ML estimates (not calculations):

ML-r²SCAN gives a film of crystalline W₃Al on amorphous ZrO₂, interfacial oxygen 7 nm⁻² (remark: a learned potential made the glass; this method failed a lab check) a metal gate effective work function of 4.1 eV.